A fitted model's guesses for possibly hypothetical materials (not calculations)

We ran ML-DFT-r2SCAN on cubic Zn4HfN4 (I2_13) and found that its ΔHf is -0.44 eV atom⁻¹.
When a pair of In_Ga and Ga_In antisite defects in luzonite-type Ga3InAs4 (charge: 0) is calculated with ML-DFT-r2SCAN, the antisite pair formation energy (nearby sites) is -0.08 eV.
We ran ML-DFT-r2SCAN on amorphous S7Te81Zn12 (remark: a learned potential made the glass) and found that its static relative permittivity εr is 32.5.
We ran ML-DFT-r2SCAN on a dilute Cu impurity in hexagonal rhenium (Re) (P6_3/mmc) and found that its E_sol relative to the pure solute element is 0.74 eV.
We ran ML-r²SCAN+rVV10 on monolayer ZrS3 on NbN(100) and found that its unrelaxed work of separation W_sep is 2.65 J/m2.
We ran ML-r²SCAN with HSE06 band edges on an Al substitutional on Zn (Al_Zn) in orthorhombic Y2ZnS4 (Pnma) (remark: further charges may be stable) and found that its E(+1/0) - E_VBM is 3.27 eV.
We ran ML-DD-RSH-CAM on a Mg substitutional on Ga (Mg_Ga) in monoclinic Ga2Si2O7 (P2_1/c) (remark: further charges may be stable) and found that its E(0/-1) - E_VBM is 2.81 eV.
We ran ML-r²SCAN+rVV10 on AgGaUSe3 (Cmcm) and found that its ΔHf is -0.85 eV atom⁻¹.
We ran ML-HSE06 + spin-orbit coupling on Si0.25Ge0.65625Sn0.09375/AlP on In0.3125Al0.6875P(001) (remark: this method failed a lab check) and found that its conduction-band edge of AlP above that of Si0.25Ge0.65625Sn0.09375 is -0.38 eV.
When rhombohedral NaDyS2 (R-3m) is calculated with ML-DFT-r2SCAN, the optical dielectric constant is 4.81.
When amorphous ScSiTiOxNy (Sc:Si:Ti = 36:34:30, O:N = 74:26) is calculated with ML-DFT-r2SCAN (remark: a learned potential made the glass), the formation energy per atom is -2.66 eV atom⁻¹.
When IrGe in contact with GaN(000-1) is calculated with ML-DFT-r2SCAN, the interface energy E_int is 1.56 J/m2.
When amorphous Si40Ge14Te38Se8 is calculated with an ML model of a learned potential, the ρ is 4.20 g/cm^3.
We ran ML-DFT-r2SCAN on LaUS3 (Cmcm) and found that its shear elastic modulus is 36.7 GPa.
We ran ML-HSE06 + spin-orbit coupling on Ge/Si0.9375Ge0.0625 on Ge(110) (remark: this method failed a lab check) and found that its valence-band edge of Ge above that of Si0.9375Ge0.0625 is 0.53 eV.
We ran ML-DFT-r2SCAN on LiTa12O12 (Im-3m) and found that its shear elastic modulus is 164 GPa.
We ran ML-r²SCAN+rVV10 on La4RuP2Te (P2/m) and found that its bulk modulus is 70 GPa.
We ran ML-DFT-r2SCAN on triclinic Ba2LaSiP2At (P-1) and found that its static dielectric constant ε0 is 17.2.
We ran ML-DFT-r2SCAN on orthorhombic La15In3Co10Pt5 (Immm) and found that its resistivity ρ at 300 K is 144 μΩ·cm.
We ran ML-r²SCAN+rVV10 on Rh(001)/LaPO4(001) (remark: this method failed a lab check) and found that its ideal work of separation is 1.05 J/m2.
When triclinic C10H4F4O2 (P-1) is calculated with ML-r²SCAN+rVV10, the hole effective mass is 5.6 mₑ.
We ran ML-r²SCAN+rVV10 with HSE06 band edges on P63/mmc Ru(10-11) on Ia-3 Lu2O3(110) (remark: this method failed a lab check) and found that its Schottky barrier height for electrons is 2.28 eV.
When the monoclinic Zr2V3Si4(110) surface (P2_1/c) is calculated with ML-DFT-r2SCAN, the surface energy per unit area is 2.46 J/m2.
We ran ML-r²SCANh on monoclinic lanthanum orthotantalate (LaTaO4) (P2/c) and found that its static dielectric constant ε0 is 16.4.
We ran ML-DFT-r2SCAN on Sr2Ga4SiNiPd2 (P4mm) and found that its ΔHf is -0.60 eV atom⁻¹.
We ran ML-DFT-HSE06 on orthorhombic CuLa2O4·3H2O (Pcca) and found that its predicted band gap Eg is 4.28 eV.
We ran ML-DFT-r2SCAN on triclinic Ca2HgP3O9·4H2O (P-1) and found that its shear elastic modulus is 21.2 GPa.
We ran an ML model of a dielectric-dependent hybrid + spin-orbit coupling on PbZr0.5Ti0.5O3/LaSc0.75Lu0.25O3 on LaInO3(001) (remark: this method failed a lab check) and found that its valence-band edge of PbZr0.5Ti0.5O3 above that of LaSc0.75Lu0.25O3 is 0.64 eV.
We ran ML-DFT-HSE06 on orthorhombic boric oxide (B2O3) (P2_12_12_1) and found that its predicted band gap Eg is 9.27 eV.
When the monoclinic RuFe4Ge6(111) surface (C2) is calculated with ML-DFT-r2SCAN, the surface energy per unit area is 1.23 J/m2.
We ran ML-DFT-r2SCAN on tetragonal Na6CdF8 (I4_1md) and found that its ΔHf is -2.87 eV atom⁻¹.
We ran ML-DFT-r2SCAN on Y5Ru2Rh (I4/mcm) and found that its shear elastic modulus is 19.3 GPa.